Crystal & Space group & Method & Result \\
\hline
Mn3Mg4Ca2Sr3Br24 & No. 194 & ML-r²SCAN+U+rVV10 & effective mass (holes) 5.6 m_0 \\
Y3RhIr2InSn2 & Amm2 & ML-r2SCAN meta-GGA & predicted energy band gap 0.00 eV \\
Tl2CI6O18 & No. 8 & ML-r2SCAN meta-GGA & effective mass (holes) 4.9 m_0 \\
1L-GeSe supported on PtTe & - & ML-r²SCAN+rVV10 & unrelaxed work of adhesion 0.39 J m⁻² \\